Neural-network predictions (not calculations).

With ML-r2SCAN+SOC, we obtain for magnesium manganese bromide (Mg2MnBr6) (#162) a r2SCAN+SOC band gap of 4.02 eV. With ML-r²SCAN, we obtain for Al6 Ni27 Si9 Y4 Zr2 (#123) an imaginary part of the dielectric constant due to interband transitions at 0.5 eV of 72.